Formula; Symmetry; Case; Theory; Remark; Result
non-crystalline yttrium silicon aluminum titanium oxynitride (Y0.44Si0.36Al0.16Ti0.04O1.035N0.443); -; -; ML-HSE06; a learned potential made the glass; predicted Eg including tail states 3.94 eV
CsHf2(PO4)3; Pnnm; -; ML-r2SCAN; -; average lattice thermal conductivity κL at 300 K without isotope scattering (Boltzmann transport equation, r2SCAN) 1.31 W/(m·K)
EuTiV6O19; P21; -; ML-r2SCAN+U; -; CBM effective mass 16.0 m_0
double-layer TcO3Cl; -; -; ML-r2SCAN+rVV10; this method failed a lab check; work of separation W_sep 0.227 J/m²
Ca5Si3 contact to 6H-SiC(0001); -; -; ML-r2SCAN with HSE06 band edges; this method failed a lab check; Schottky barrier height for electrons 0.88 eV
NdErIr2O7; Fd-3m; -; ML-r2SCAN; -; bulk modulus 214 GPa
Ti3CBi; Pm-3m; -; ML-r2SCAN; -; formation energy -0.46 eV per atom
CaInF5; C2/c; -; ML-r2SCAN; -; electronic dielectric constant 2.04
Ag2Au8Ni; C2/m; -; ML-r2SCAN; -; ħω_p 6.09 eV
HfSiO4/Ge stack; -; -; ML-r2SCAN with hybrid band edges; "a learned potential made the glass; this method failed a lab check"; electron tunneling barrier 3.48 eV
CaMg2AsSb; P-42m; -; ML-r2SCAN; -; formation energy -0.94 eV per atom
Er5V2Ge2; P6/mmm; (21-30) surface; ML-r2SCAN; -; surface energy σ 1.28 J/m²
MgAl2O4(100) (Fd-3m) on top of PtO2(110) (Pnnm); -; -; ML-r2SCAN+rVV10; this method failed a lab check; W_sep 2.99 J/m²
Ga2Hf2O7; C2/m; -; ML-r2SCAN; without LO-TO splitting; top zone-centre optical mode 915 cm^-1
amorphous Te72Ni28 oxide; -; -; ML-r2SCAN; a learned potential made the glass; εs 18.8
Cs3KSnO4; Cc; -; ML-r2SCAN; -; total (electronic + ionic) dielectric constant 10.0